Learned estimates of DFT results for possibly hypothetical materials (not first-principles results).

With ML-r2SCANh, we obtain for orthorhombic Ba2InNb3O10 [Amm2, orthorhombic] an electronic part of the relative permittivity (εel) of 4.93.